Surrogate-model predictions for real and hypothetical materials.

- glassy Sc0.59Ti0.31Si0.1O1.71: ML-HSE (remark: a learned potential made the glass) estimated band gap including tail states 4.45 eV
- glassy aluminum yttrium oxynitride (Al0.63Y0.37O0.947N0.368): ML-HSE (remark: a learned potential made the glass) estimated band gap including tail states 3.93 eV
- glassy aluminum silicon oxynitride (Al0.54Si0.46O1.459N0.18): ML-HSE (remark: a learned potential made the glass) estimated band gap including tail states 4.78 eV
- glassy S0.43As0.32Se0.25: ML-r2SCAN+D3 (remark: a learned potential made the glass) estimated bandgap without tail states 1.91 eV
- glassy Se0.36As0.22Ge0.21S0.21: ML-HSE (remark: a learned potential made the glass) estimated bandgap without tail states 2.34 eV
- glassy Te0.35Sb0.31Ge0.15Ga0.11S0.08: ML-HSE (remark: a learned potential made the glass) estimated bandgap without tail states 1.35 eV
- glassy silicon strontium titanium oxynitride (Si0.59Sr0.26Ti0.15O0.944N0.531): ML-HSE (remark: a learned potential made the glass) estimated band gap including tail states 3.34 eV
- glassy S0.55As0.25Ge0.2: ML-HSE (remark: a learned potential made the glass) estimated bandgap without tail states 2.65 eV
- glassy Se0.62As0.19Te0.13Si0.06: ML-HSE (remark: a learned potential made the glass) estimated bandgap without tail states 2.01 eV
- glassy tellurium-selenium (25 at.% Te and 75 at.% Se): ML-r2SCAN+D3 (remark: a learned potential made the glass) estimated bandgap without tail states 1.19 eV
- amorphous La69Y17Si14 oxide: ML-r²SCAN (remark: a learned potential made the glass) estimated band gap including tail states 4.00 eV
- amorphous Sc54Si42Y4 oxide: ML-HSE (remark: a learned potential made the glass) estimated band gap including tail states 5.53 eV
- amorphous Ga10Sb5Te62Se23: ML-HSE (remark: a learned potential made the glass) estimated bandgap without tail states 1.27 eV
- glassy Te0.52Se0.19As0.17Ge0.12: ML-HSE (remark: a learned potential made the glass) estimated bandgap without tail states 1.50 eV
- glassy Sr0.57Si0.39Y0.04O1.41: ML-HSE (remark: a learned potential made the glass) estimated band gap including tail states 5.07 eV
- glassy silicon aluminum scandium oxynitride (Si0.72Al0.24Sc0.04O1.697N0.108): ML-HSE (remark: a learned potential made the glass) estimated band gap including tail states 5.15 eV
- glassy S0.41Ge0.31Sb0.15Ga0.13: ML-HSE (remark: a learned potential made the glass) estimated bandgap without tail states 1.77 eV
- glassy Te0.43Si0.2Ge0.17As0.13Se0.07: ML-HSE (remark: a learned potential made the glass) estimated bandgap without tail states 1.57 eV
- glassy Sb0.5S0.31Se0.19: ML-HSE (remark: a learned potential made the glass) estimated bandgap without tail states 1.76 eV
- glassy Ge0.39Te0.32Ga0.29: ML-r2SCAN+D3 (remark: a learned potential made the glass) estimated bandgap without tail states 1.31 eV
- glassy S0.52Ge0.18Se0.16As0.14: ML-HSE (remark: a learned potential made the glass) estimated bandgap without tail states 2.85 eV
- glassy Si0.54Al0.26Mg0.2O1.67: ML-r²SCAN (remark: a learned potential made the glass) estimated band gap including tail states 4.42 eV
- glassy Si0.6Al0.26La0.14O1.8: ML-HSE (remark: a learned potential made the glass) estimated band gap including tail states 5.68 eV
- glassy As0.56Te0.29Ge0.15: ML-r2SCAN+D3 (remark: a learned potential made the glass) estimated bandgap without tail states 1.13 eV
- glassy S0.45Te0.3Ge0.16As0.09: ML-HSE (remark: a learned potential made the glass) estimated bandgap without tail states 2.00 eV
- glassy Ge0.43As0.22Sb0.18Si0.17: ML-HSE (remark: a learned potential made the glass) estimated bandgap without tail states 1.51 eV
- amorphous As29S14Se57: ML-HSE (remark: a learned potential made the glass) estimated bandgap without tail states 2.29 eV
- amorphous Ta70As30 oxide: ML-HSE (remark: a learned potential made the glass) estimated band gap including tail states 4.57 eV
- amorphous Si95Mo5 oxynitride with 8% N: ML-HSE (remark: a learned potential made the glass) estimated band gap including tail states 4.25 eV
- glassy Si0.61Mg0.27Sc0.06Al0.06O1.67: ML-r²SCAN (remark: a learned potential made the glass) estimated band gap including tail states 4.37 eV
- amorphous As75Al12Ti13 oxynitride with 37% N: ML-r²SCAN (remark: a learned potential made the glass) estimated band gap including tail states 1.93 eV
- glassy Te0.84S0.1Ga0.06: ML-r2SCAN+D3 (remark: a learned potential made the glass) estimated bandgap without tail states 0.87 eV